Approximate values from a learned model for materials that may not exist

We ran ML-r²SCAN shifted to the HSE06 gap on CuFe2(P2O7)2 in P2_1/c and found that its real refractive index (589 nm) is 1.75.